Approximate values: calculated results with some random noise added.

If you need the E_bind (neutral defects, positive means attraction) for Ga on Al's site next to Zr on Al's site in α-Al2O3 (R-3c), approximate DFT-HSE06 gives about 0.6 eV.
The approximate r²SCAN+rVV10 prediction for the separation work of a polar orthorhombic ZrO2(100)/SiO2(110) [I-42d] stack is about 3.61 J m-2.
The approximate r²SCAN (VASP, relaxed) prediction for the electron SBH shift of sample 2 of the Si0.5Ge0.5/amorphous Ti0.33(Si,Ge)0.67 junction with Si replaced by In at site 2 of plane 1 (neighbour shell of 1 Ti, 2 Ge and 2 Si) is about 0.19 eV.
System: the InxAl1−xSb (x = 0.1875)–InxAl1−xSb (x = 0.5) heterointerface, coherently strained to (001)-oriented Al0.6875Ga0.3125Sb; functional: approximate HSE06+SOC; valence-band offset (first layer minus the second layer): about -0.2 eV.
The approximate DFT-HSE06 result for the impurity energy at the interface relative to the Ge interior of an interstitial chlorine impurity at the film-substrate interface of GaAs on Ge(001) (1.55·10¹⁴ at./cm²) (remark: another sort of site lies lower) is -0.20 eV.
Note on Zn in place of Al, Ga or In at the interface of In0.5Al0.5As on In0.5Ga0.5As(001) (0.72×10¹⁴ per cm²): segregation energy E_seg from the In0.5Al0.5As interior with approximate DFT-r2SCAN is about -0.18 eV.
When Ti alloyed with Ru (T = 400 K) is treated with approximate DFT-r2SCAN, the grain boundary segregation free energy is -0.75 eV.
For a system consisting of K migration by the interstitial mechanism in TiO2 (P42/mnm, rutile, charge +1), the approximate DFT-HSE06 migration barrier E_m in the [0 0 1] direction is about 1.52 eV.
Modelling the HfS2/WS2 vdW heterojunction (remark: this method failed a lab check: barrier for holes) with approximate r²SCAN+rVV10 with HSE06 band edges, one finds that the valence-band offset (bottom layer minus the top layer) is about 0.93 eV.
The value we adopt for the approximate DFT-HSE06 ΔE_m for 3D migration of diffusion of the F_O-V_O complex in MgO (magnesium oxide) (Fm-3m, rock-salt, +1 charge state) (remark: At the highest saddle the closed shell isn't the lowest electronic state) is about 4.2 eV.
Approximate DFT-HSE06 puts the E_bind (neutral defects, positive means attraction) for a vacancy–vacancy defect pair (V_O–V_Zr) in HfZrO4 (HZO) (Pc, chemically ordered alloy) (remark: the host may rearrange around v_O–v_Zr(0); v_Zr(0) can rearrange into a lower defect; the host may rearrange around v_Zr(0); v_Zr can rearrange into a lower defect) at 5.77 eV.
Result for a Σ13(510) grain boundary in Mo with vacancies at both the loose site and the tight site, approximate r²SCAN (VASP, on a learned potential's structure, cutoff ev: 450, mesh ang: 32, semicore: True) level, GB segregation energy E_seg per defect: -3.0 eV.
The ΔE_m for 3D migration that approximate DFT-HSE06 assigns to Li migration by the interstitial mechanism in GaSb (F-43m, zinc-blende, charge +1) is about 0.35 eV.
For the E_bind (Fermi level in the middle of the gap, positive means attraction) for a tellurium–zinc defect pair (Te_As–Zn_Ga) in CuAu-I ordered InGaAs2 (P-4m2, chemically ordered alloy), the approximate DFT-HSE06 value is -0.08 eV.
